Surrogate-model predictions for materials that may not exist (not calculations):

Formula & Symmetry & System & Method & Remark & Result \\
\hline
SiO₂-Lu₂O₃ glass (29 mol% Lu₂O₃, balance SiO₂) & - & - & ML-r2SCAN & a learned potential made the glass & static k value 8.4 \\
cubic Br6 K1 Rb2 Sb1 & Fm-3m, No. 225 & - & ML-r2SCAN & - & bulk modulus B 15.5 GPa \\
Cu (copper) & - & dilute limit of Cr doping & ML-r2SCAN & - & enthalpy of dissolution of the solute from its elemental form 0.62 eV \\
amorphous Al38Si33Ca29 oxynitride with 39% N & - & - & ML-r2SCAN+rVV10 & a learned potential made the glass & elastic modulus 127 GPa \\
hexagonal K5 Pu3 Se12 & P-62m, No. 189 & - & ML-r2SCAN+U & - & Drude plasma frequency 0.85 eV \\
rhombohedral Ba2 Ga1 Ni1 & R3m, No. 160 & V_Ba (q = 0), Ba-rich & ML-r2SCAN+rVV10 & - & E_f 1.78 eV \\
Sr0.5Ca0.5HfO3/PbTiO3 on PbTiO3(001) & - & - & an ML model of a dielectric-dependent hybrid + spin-orbit coupling & this method failed a lab check & CBM of PbTiO₃ relative to Sr₀.₅Ca₀.₅HfO₃ -2.55 eV \\
amorphous Ti57Bi31Mg12 oxide & - & - & ML-r2SCAN with HSE06's shift & a learned potential made the glass; this method failed a lab check & predicted Tauc gap 3.72 eV \\
NaHgSb & P63mc & - & ML-r2SCAN & - & predicted electronic band gap 0.00 eV \\
monoclinic Ge1 Na1 O4 Rh1 (011) & P2₁/m, No. 11 & from the bulk band edges & ML-HSE06 & - & ionisation energy 6.13 eV \\
In0.4375Ga0.5625As/Al0.9375In0.0625As0.0625Sb0.9375 on GaSb(001) & - & - & ML-HSE06 + spin-orbit coupling & this method failed a lab check & VBM of In₀.₄₃₇₅Ga₀.₅₆₂₅As relative to Al₀.₉₃₇₅In₀.₀₆₂₅As₀.₀₆₂₅Sb₀.₉₃₇₅ 0.00 eV \\
1L-GaTe/Zn(10-10) & - & - & ML-r2SCAN+rVV10 with HSE06 band edges & this method failed a lab check & ΦBn 0.70 eV \\
In0.25Al0.125Ga0.625As/In0.1875Al0.25Ga0.5625As0.75Sb0.25 on GaAs(001) & - & - & ML-HSE06 + spin-orbit coupling & this method failed a lab check & CBM of In₀.₁₈₇₅Al₀.₂₅Ga₀.₅₆₂₅As₀.₇₅Sb₀.₂₅ relative to In₀.₂₅Al₀.₁₂₅Ga₀.₆₂₅As 0.25 eV \\
hexagonal Ba1 Ga9 Ni2 (30-32) & P6/mmm, No. 191 & - & ML-r2SCAN & - & workfunction 3.92 eV \\
Cd0.1875Mg0.8125Te/In0.6875Al0.3125As on Cd0.8125Mg0.1875Te(001) & - & - & ML-HSE06 + spin-orbit coupling & this method failed a lab check & CBM of In₀.₆₈₇₅Al₀.₃₁₂₅As relative to Cd₀.₁₈₇₅Mg₀.₈₁₂₅Te -1.49 eV \\
Ag(111) grown on Ba₃MgNb₂O₉(01-11) & - & - & ML-r2SCAN+rVV10 & this method failed a lab check & work of separation 0.88 J/m^2 \\
In₀.₄₃₇₅Ga₀.₅₆₂₅As/In₀.₄₃₇₅Ga₀.₅₆₂₅Sb heterostructure on a (001) GaSb substrate & - & - & ML-HSE06 + spin-orbit coupling & this method failed a lab check & CBM of In₀.₄₃₇₅Ga₀.₅₆₂₅Sb relative to In₀.₄₃₇₅Ga₀.₅₆₂₅As 0.72 eV \\
Fm-3m BaO(100) on P6/mmm SrAg5(0001) & - & - & ML-r2SCAN+rVV10 & this method failed a lab check & work of separation 0.76 J/m^2 \\
CdSe/In₀.₈₁₂₅Al₀.₁₈₇₅Sb heterostructure on a (001) In₀.₈₁Al₀.₁₉As substrate & - & - & ML-HSE06 + spin-orbit coupling & this method failed a lab check & VBM of CdSe relative to In₀.₈₁₂₅Al₀.₁₈₇₅Sb -1.67 eV \\
Cs2SiAs2 & Ibam & - & ML-r2SCAN+rVV10 & without LO-TO splitting & highest optical phonon frequency at Γ 413 1/cm \\
1L-InSe/Pd(111) & - & - & ML-r2SCAN+rVV10 with HSE06 band edges & this method failed a lab check & ΦBn 0.65 eV \\
tetragonal GeSe₂ (germanium(IV) selenide) & I-42d, No. 122 & As_Ge & ML-HSE06 & further charges may be stable & acceptor ionization energy (0/-) 1.29 eV \\
Al₀.₆₂₅Ga₀.₃₇₅As/MgS heterostructure on a (001) Al₀.₈₇₅Ga₀.₁₂₅As substrate & - & - & ML-HSE06 + spin-orbit coupling & this method failed a lab check & CBM of MgS relative to Al₀.₆₂₅Ga₀.₃₇₅As 0.06 eV \\
1L-GeSe/ZrC(100) & - & - & ML-r2SCAN+rVV10 with HSE06 band edges & this method failed a lab check & ΦBn 1.08 eV \\
interface between Cd(0001) and polar orthorhombic hafnia-structured ZrO₂(210) & - & - & ML-r2SCAN+rVV10 with HSE06 band edges & - & ΦBn 1.75 eV \\
Hg2IrF8 & C2/m & - & ML-HSE06 & - & predicted electronic band gap 2.09 eV \\
cubic Co2 Mn1 Ti1 (331) & Fm-3m, No. 225 & - & ML-r2SCAN & - & workfunction 4.05 eV \\
LiVO3 & P21/c & temperature: 300 & ML-r2SCAN & - & average lattice thermal conductivity κL at room temperature without isotope scattering (Boltzmann transport equation, r2SCAN) 1.46 W/m·K \\
glassy Co₈₆P₁₄ & - & - & ML-r2SCAN & a learned potential made the glass & dens. 8.37 g/cm^3 \\
Si₀.₇₆Sr₀.₁₃Al₀.₁₁O₁.₈₁₅ glass & - & - & ML-HSE06 & a learned potential made the glass & predicted band gap Eg including band-tail states 5.60 eV \\
monoclinic K2 O2 Zn1 & P2₁/c, No. 14 & - & ML-HSE06, on the structure from r2SCAN & - & ion-clamped dielectric constant from the HSE06 hybrid functional 2.85 \\
Ga₀.₄₈B₀.₃Ca₀.₂₂OxNy glass (N/(N+O) = 0.5) & - & - & ML-r2SCAN & a learned potential made the glass & static k value 11.1 \\